Estimated by a model fitted to DFT

Compound  Space group  System  Theory  Remark  Result
wurtzite AlN  P6<sub>3</sub>mc  defect pair of substitutional O on the N site and substitutional Fe on the Al site (O<sub>N</sub>–Fe<sub>Al</sub>)  ML-HSE  shallow levels aren't counted  transition level above valence band (+1/0) 2.34 eV
c-Si  -  defect pair of interstitial Ni and interstitial Fe (Ni<sub>i</sub>–Fe<sub>i</sub>)  surrogate HSE  shallow levels aren't counted  transition level above valence band (+1/0) 0.74 eV
antiferrodistortive SrTiO<sub>3</sub>  -  defect pair of a missing Ti atom and substitutional Cl on the O site (V<sub>Ti</sub>–Cl<sub>O</sub>)  ML-estimated HSE  shallow levels aren't counted  transition level above valence band (+1/0) 1.23 eV
alpha-quartz GeO<sub>2</sub>  P3<sub>1</sub>21  defect pair of interstitial Fe and substitutional Cl on the O site (Fe<sub>i</sub>–Cl<sub>O</sub>)  ML-estimated HSE  shallow levels aren't counted  transition level above valence band (+1/0) 5.14 eV
zinc-blende SiGe  -  defect pair of substitutional P on the Si site and substitutional O on the Ge site (P<sub>Si</sub>–O<sub>Ge</sub>), an ordered alloy  estimated HSE  shallow levels aren't counted  transition level above valence band (0/-1) 0.78 eV
monoclinic ZrO2  P21/c  Ba on Zr's site next to I on O's site  ML-predicted HSE  shallow levels aren't counted  transition level above valence band (+3/+1) 0.91 eV
alpha-Al<sub>2</sub>O<sub>3</sub>  -  defect pair of interstitial Li and substitutional P on the Al site (Li<sub>i</sub>–P<sub>Al</sub>)  surrogate HSE  shallow levels aren't counted  transition level above valence band (-1/-3) 6.83 eV
monoclinic HfO<sub>2</sub>  -  defect pair of interstitial K and substitutional Li on the Hf site (K<sub>i</sub>–Li<sub>Hf</sub>)  surrogate HSE  shallow levels aren't counted  transition level above valence band (0/-2) 1.54 eV